{"formula": "amorphous Ca73B17La10", "xc": "ML-r2SCAN", "remark": "a learned potential made the glass", "dens. [g/cm^3]": 2.10}
{"formula": "amorphous Au68B23Zr9", "xc": "ML-r2SCAN", "remark": "a learned potential made the glass", "dens. [g/cm^3]": 13.87}
{"formula": "amorphous Fe67Ga18Si15 (at.%)", "xc": "ML-r2SCAN", "remark": "a learned potential made the glass", "dens. [g/cm^3]": 7.23}
{"formula": "amorphous Si46Y31P23 oxynitride with 30% N", "xc": "ML-r2SCAN+rVV10", "remark": "a learned potential made the glass", "dens. [g/cm^3]": 3.57}